According to ML-r²SCAN+rVV10, amorphous Sb19Ge17Si21Te43 (remark: a learned potential made the glass) has a density of 5.0 g/cm³. At the ML-DFT-HSE06 level, a Te dopant on a Br site in Br1 Cl3 Mg2 in R-3m (remark: further charges may be stable) shows a transition level above valence band (0/-1) of 2.9 eV. At the ML-DFT-HSE06 level, Co1 O6 Si2 in P-1 shows an electronic permittivity of 3.4. At the ML-DFT-HSE06 level, a Ge self-interstitial in Ba1 Ga2 Ge2 Mg1 N6 in Cmce (remark: further charges may be stable) shows a transition level above valence band (+1/0) of 2.7 eV. According to ML-DFT-r2SCAN, Al1 Rh1 Se4 in Cmmm has a formation energy of -0.6 eV/atom. According to an ML model of a dielectric-dependent hybrid with spin–orbit coupling, LaAl0.5Sc0.5O3/NaTa0.5Nb0.5O3 on GdScO3(001) (remark: this method failed a lab check) has an electron barrier from the first layer into the second of -2.7 eV. According to ML-DFT-HSE06, the (0001) surface plane of Ga2 Se1 Te1 in P-3m1 (from the bulk band edges) has an ionization potential of 5.0 eV. At the ML-r²SCAN+rVV10 with HSE06 band edges level, the HfN (100)–ML SnS interface (remark: this method failed a lab check) shows an electron barrier of 0.5 eV. At the ML-HSE06 with spin–orbit coupling level, the interface of Al0.5625Ga0.4375As with GaAs0.4375P0.5625, coherently strained to (001)-oriented GaAs (remark: this method failed a lab check) shows an electron barrier from the first layer into the second of -0.1 eV. At the ML-DFT-r2SCAN level, the (0001) surface plane of O6 Sr4 Zr1 in R-3c shows an ionization potential of 4.2 eV. At the ML-r²SCAN with hybrid band edges level, Zr0.9Hf0.1O1.71N0.19 in contact with Ga2AsP (remark: a learned potential made the glass; this method failed a lab check) shows an electron barrier of 0.9 eV. At the ML-DFT-r2SCAN level, amorphous Si38C49N13 at 2.736 g/cm³ (remark: a learned potential made the glass) shows a static dielectric constant of 12. According to ML-DFT-r2SCAN, Li8Hf12B32Br in R-3m has a shear modulus of 73 GPa. According to ML-r²SCAN+rVV10, a neutral In vacancy in Ga1 In3 Rb8 S10 in P1 (In-rich) has a formation energy of 3.7 eV. According to ML-r²SCAN+rVV10, CaWO4 (001)/cubic CdSe (100) (remark: this method failed a lab check) has a work of separation of 0.5 J/m². According to ML-DFT-r2SCAN, Al1 Na1 O8 W2 in C2/c has an electronic permittivity of 3.0.